rhombohedral Bi(0001) contact to pyroxene-type BiGaO₃(001), coincidence cell 2 / ML-r²SCAN+rVV10 with HSE06 band edges (remark: this method failed a lab check) / n-type barrier height 0.23 eV
fcc Pt(111) contact to rhombohedral MgPdF₆(011̄2) / ML-r²SCAN+rVV10 with HSE06 band edges (remark: this method failed a lab check) / n-type barrier height 0.69 eV